Estimates for ideal, clean interfaces

Compound	Theory	Remark	Work of separation [J/m²]
YMg(111)/ScGe(001) interface	surrogate r²SCAN+rVV10	-	1.9
MoP(10-11)/Mn2Au(103) interface	surrogate r²SCAN+rVV10	-	3
RbLuSe2(0001)/Ag2BaGeS4(100) interface	surrogate r²SCAN+rVV10	-	0.33
Im-3m Ra(110) on Fd-3m ZrMo2(110)	surrogate r²SCAN+rVV10	-	1.67
VNi3(101)/CaCl2(110) interface	surrogate r²SCAN+rVV10	this method failed a lab check: work of separation	0.84
ScPt(110)/Y2C3(110) interface	surrogate r²SCAN+rVV10	-	1.97
PrH2(111)/Fe(111) interface	surrogate r²SCAN+rVV10	-	3.11
Ni3B(010)/Ge4As2Te7(0001) interface	surrogate r²SCAN+rVV10	this method failed a lab check: work of separation	2.55